{"compound": "zinc lanthanum indium oxide glass (La/(Zn+La+In) = 0.24, In/(Zn+La+In) = 0.17)", "method": "ML-r2SCAN+rVV10", "remark": "a learned potential made the glass", "density [g/cm³]": 6.1}
{"compound": "HfSrLaON glass (18.8 at.% Hf, 14.6 at.% Sr, 9.4 at.% La, 38.9 at.% O and 18.3 at.% N)", "method": "ML-r2SCAN+rVV10", "remark": "a learned potential made the glass", "density [g/cm³]": 6.9}
{"compound": "amorphous Si65Al29Ge6 oxide", "method": "ML-r2SCAN+rVV10", "remark": "a learned potential made the glass", "density [g/cm³]": 2.5}
{"compound": "amorphous As40In25Se35", "method": "ML-r2SCAN+rVV10", "remark": "a learned potential made the glass", "density [g/cm³]": 5.3}
{"compound": "non-crystalline Co-Ti-Zr (26 at.% Ti and 24 at.% Zr, balance Co)", "method": "ML-r2SCAN", "remark": "a learned potential made the glass", "density [g/cm³]": 7.1}
{"compound": "AlSiON glass (41.3 at.% Al, 2.6 at.% Si, 33.6 at.% O and 22.4 at.% N)", "method": "ML-r2SCAN+rVV10", "remark": "a learned potential made the glass", "density [g/cm³]": 3.1}
{"compound": "amorphous B67Al27Nb6 oxide", "method": "ML-r2SCAN+rVV10", "remark": "a learned potential made the glass", "density [g/cm³]": 2.4}
{"compound": "germanium hafnium scandium oxide glass (Hf/(Ge+Hf+Sc) = 0.28, Sc/(Ge+Hf+Sc) = 0.12)", "method": "ML-r2SCAN+rVV10", "remark": "a learned potential made the glass", "density [g/cm³]": 5.5}
{"compound": "SiAlCaON glass (17.3 at.% Si, 15 at.% Al, 6.1 at.% Ca, 58.5 at.% O and 3.1 at.% N)", "method": "ML-r2SCAN+rVV10", "remark": "a learned potential made the glass", "density [g/cm³]": 2.7}
{"compound": "amorphous As3Te81S16", "method": "ML-r2SCAN+rVV10", "remark": "a learned potential made the glass", "density [g/cm³]": 5.3}
{"compound": "indium silicon oxide glass (In0.97Si0.03O1.515)", "method": "ML-r2SCAN+rVV10", "remark": "a learned potential made the glass", "density [g/cm³]": 6.8}
{"compound": "scandium barium hafnium oxide glass (Ba/(Sc+Ba+Hf) = 0.32, Hf/(Sc+Ba+Hf) = 0.29)", "method": "ML-r2SCAN+rVV10", "remark": "a learned potential made the glass", "density [g/cm³]": 5.9}
{"compound": "S-Si-Te glass (29 at.% Si and 26 at.% Te, balance S)", "method": "ML-r2SCAN+rVV10", "remark": "a learned potential made the glass", "density [g/cm³]": 2.9}
{"compound": "amorphous In79Ga16Se5 oxide", "method": "ML-r2SCAN+rVV10", "remark": "a learned potential made the glass", "density [g/cm³]": 6.6}
{"compound": "boron tantalum oxide glass (Ta/(B+Ta) = 0.32)", "method": "ML-r2SCAN+rVV10", "remark": "a learned potential made the glass", "density [g/cm³]": 4.3}
{"compound": "hafnium niobium oxide glass (Hf0.94Nb0.06O2.03)", "method": "ML-r2SCAN+rVV10", "remark": "a learned potential made the glass", "density [g/cm³]": 9.2}
{"compound": "gallium titanium tin oxide glass (Ti/(Ga+Ti+Sn) = 0.37, Sn/(Ga+Ti+Sn) = 0.23)", "method": "ML-r2SCAN+rVV10", "remark": "a learned potential made the glass", "density [g/cm³]": 5.1}
{"compound": "silicon gallium tin germanium oxide glass (Ga/(Si+Ga+Sn+Ge) = 0.31, Sn/(Si+Ga+Sn+Ge) = 0.22, Ge/(Si+Ga+Sn+Ge) = 0.14)", "method": "ML-r2SCAN+rVV10", "remark": "a learned potential made the glass", "density [g/cm³]": 4.2}
{"compound": "ZTO glass (Sn:Zn = 86:14)", "method": "ML-r2SCAN+rVV10", "remark": "a learned potential made the glass", "density [g/cm³]": 6.5}
{"compound": "hafnium tungsten phosphorus oxide glass (Hf0.84W0.12P0.04O2.14)", "method": "ML-r2SCAN+rVV10", "remark": "a learned potential made the glass", "density [g/cm³]": 8.5}
{"compound": "amorphous Ga69Mo31", "method": "ML-r2SCAN", "remark": "a learned potential made the glass", "density [g/cm³]": 7.8}
{"compound": "Bi-Te-As-S glass (37 at.% Te, 14 at.% As and 10 at.% S, balance Bi)", "method": "ML-r2SCAN+rVV10", "remark": "a learned potential made the glass", "density [g/cm³]": 6.4}
{"compound": "amorphous Si67La33 oxynitride with 48% N", "method": "ML-r2SCAN+rVV10", "remark": "a learned potential made the glass", "density [g/cm³]": 4.3}
{"compound": "yttrium silicon zirconium oxide glass (Si/(Y+Si+Zr) = 0.38, Zr/(Y+Si+Zr) = 0.1)", "method": "ML-r2SCAN+rVV10", "remark": "a learned potential made the glass", "density [g/cm³]": 4.3}